{"formula": "bismuth antimonate", "sg": "No. 15", "case": "iron-for-antimony substitution (FeSb)", "xc": "ML-DD-RSH-CAM", "remark": "further charges may be stable", "E_CBM - E(0/+1) [eV]": 3.94}
{"formula": "BaAgAs", "sg": "P-62m", "case": "Ba on Ag's site", "xc": "ML-r2SCAN with HSE06 band edges", "remark": "further charges may be stable", "E_CBM - E(0/+1) [eV]": 0.00}
{"formula": "Sr3Cr2S6 (strontium chromium sulfide)", "sg": "No. 167", "case": "sulfur antisite on the strontium site (SSr)", "xc": "ML-r2SCAN+rVV10 with HSE06 band edges", "remark": "further charges may be stable", "E_CBM - E(0/+1) [eV]": 1.91}
{"formula": "Pb3SnO5", "sg": "P21", "case": "Tm on Pb's site", "xc": "ML-hybrid DFT (HSE06)", "remark": "further charges may be stable; 4f levels left out", "E_CBM - E(0/+1) [eV]": 0.25}
{"formula": "intermetallic La3Cu3Bi4", "sg": "No. 220", "case": "manganese-for-lanthanum substitution (MnLa)", "xc": "ML-hybrid DFT (HSE06)", "remark": "further charges may be stable", "E_CBM - E(0/+1) [eV]": 0.60}
{"formula": "RaGeO3", "sg": "No. 221", "case": "selenium-for-oxygen substitution (SeO)", "xc": "ML-hybrid DFT (HSE06)", "remark": "further charges may be stable", "E_CBM - E(0/+1) [eV]": 0.62}
{"formula": "K2SnS2", "sg": "P21/c", "case": "Y on K's site", "xc": "ML-r2SCAN+rVV10 with HSE06 band edges", "remark": "further charges may be stable", "E_CBM - E(0/+1) [eV]": 0.65}
{"formula": "zinc-blende ZnTe", "case": "tellurium vacancy defect (VTe)", "xc": "ML-r2SCAN with HSE06 band edges", "remark": "further charges may be stable", "E_CBM - E(0/+1) [eV]": 1.38}
{"formula": "Sr3Ca4La4Ta4ZnO24", "sg": "Pc", "case": "O vacancy", "xc": "ML-hybrid DFT (HSE06)", "remark": "further charges may be stable", "E_CBM - E(0/+1) [eV]": 1.27}
{"formula": "C7H8N2O3", "sg": "No. 62", "case": "hydrogen antisite on the oxygen site (HO)", "xc": "ML-hybrid DFT (HSE06)", "remark": "further charges may be stable", "E_CBM - E(0/+1) [eV]": 2.37}
{"formula": "Ga3InP4 (gallium indium phosphide)", "sg": "No. 215", "case": "phosphorus antisite on the gallium site (PGa)", "xc": "ML-r2SCAN with HSE06 band edges", "remark": "further charges may be stable", "E_CBM - E(0/+1) [eV]": 0.85}
{"formula": "Te2Se", "sg": "No. 186", "case": "nitrogen-for-selenium substitution (NSe)", "xc": "ML-hybrid DFT (HSE06)", "remark": "further charges may be stable", "E_CBM - E(0/+1) [eV]": 0.57}
{"formula": "tantalum oxynitride", "sg": "No. 12", "case": "selenium-for-oxygen substitution (SeO)", "xc": "ML-DD-RSH-CAM", "remark": "further charges may be stable", "E_CBM - E(0/+1) [eV]": 2.38}
{"formula": "Si2AgBP4", "sg": "No. 121", "case": "interstitial silver (Ag_i)", "xc": "ML-r2SCAN+rVV10 with HSE06 band edges", "remark": "further charges may be stable", "E_CBM - E(0/+1) [eV]": 0.06}
{"formula": "AgScTe2 (silver scandium telluride)", "sg": "No. 164", "case": "interstitial tellurium (Te_i)", "xc": "ML-hybrid DFT (HSE06)", "remark": "further charges may be stable", "E_CBM - E(0/+1) [eV]": 0.76}
{"formula": "Zn3S2O9", "sg": "No. 11", "case": "sulfur antisite on the zinc site (SZn)", "xc": "ML-hybrid DFT (HSE06)", "remark": "further charges may be stable", "E_CBM - E(0/+1) [eV]": 3.62}